Values estimated by a neural network for real and hypothetical materials (not simulated directly):

formula  symmetry  method  average sound velocity [km/s]
ErTl3Cu2HBr8  P-4  ML-r2SCAN+rVV10  1.33
Sc5ZnAl6  Immm, orthorhombic  ML-r2SCAN  4.22
In4CoCs2  C2/m  ML-r2SCAN  1.51
La5SiSe6O3  I222, orthorhombic  ML-r2SCAN  2.56
CaCo2Ge2  C2/m, monoclinic  ML-r2SCAN  3.46
CaAl4  I4/m, tetragonal  ML-r2SCAN  3.99
YMgTe2  Amm2  ML-r2SCAN+rVV10  2.57
Sc3Ta4Mo8PtRh2  P4/mmm, tetragonal  ML-r2SCAN  3.06
Ca2TbSc2SnS3  P212121  ML-r2SCAN  3.48
AlW2  Cmmm, orthorhombic  ML-r2SCAN  3.22
Th3NiGe2N4  Pnma, orthorhombic  ML-r2SCAN  3.06
ZrTi3VIn5  Amm2, orthorhombic  ML-r2SCAN  3.09